Predictions of a model fitted to DFT for known or invented materials (not simulated directly).

We ran ML-r2SCAN meta-GGA on YCu$_{2}$Ga (110) (space group Fm$\bar{3}$m) and found that its workfunction is 3.26 eV. When LiPr$_{2}$Ti$_{2}$O$_{15}$ (211) (space group Fd$\bar{3}$m) is calculated with ML-r2SCAN meta-GGA (remark: 4f levels left out), the VBM depth below vacuum is 5.86 eV. When ScNi2 on c-BN(001) is calculated with ML-r2SCAN with HSE06 band edges (remark: this method failed a lab check), the Φ$_{Bn}$ is 3.60 eV. We ran ML-r2SCAN meta-GGA on ZrGe2 on AlGaAs2(001) and found that its interfacial energy per unit area (γ$_{int}$) is 0.17 J m-2. We ran ML-r2SCAN meta-GGA on ZnInScO$_{4}$ (space group P2$_{1}$/m) (temperature: 300) and found that its average LTC at room temperature excluding isotope scattering, from r2SCAN Boltzmann transport calculations is 9.1 W/mK. We ran an ML model of the study of a defect (r2SCAN+rVV10, against HSE06's band edges) on interstitial H in HfMo2O8 (space group P-31c) (remark: further charges may be stable) and found that its energy of formation of the defect with the Fermi energy at the gap centre, in the growth limit that favours it is -0.23 eV. When amorphous HfO$_{2}$ covered by BeAl, with 7 interfacial O atoms per nm² is calculated with ML-r2SCAN meta-GGA (remark: a learned potential made the glass; this method failed a lab check), the EWF is 3.51 eV. We ran ML-r2SCAN meta-GGA on TaB$_{12}$W$_{2}$Au$_{3}$ (space group I4mm) and found that its modulus of rigidity is 144 GPa. When the neutral V$_{\mathrm{Nb}}$ defect in Nb$_{6}$O$_{13}$ (space group C2/m) (Nb-rich limit) is calculated with ML-r2SCAN+U, the E$_{f}$ is 2.17 eV. We ran ML-HSE06 on a learned potential's paths on Zn migration by the vacancy mechanism in Zn2GeSiN4 (space group I-4) (charge: 2, path: the easiest) and found that its migration barrier is 1.25 eV. We ran ML-r2SCAN+D3 on amorphous Ge–Te–S (29 at.% Ge, 53 at.% Te and 18 at.% S) (remark: a learned potential made the glass) and found that its E$_{form}$ is -0.02 eV/atom. When an In$_{0.3125}$Al$_{0.6875}$As$_{0.5}$P$_{0.5}$/AlAs heterostructure, (001) orientation, at the in-plane lattice constant of Al$_{0.25}$Ga$_{0.75}$As is calculated with ML-HSE06 + SOC (remark: this method failed a lab check), the electron barrier from the first layer into the second layer is -0.03 eV.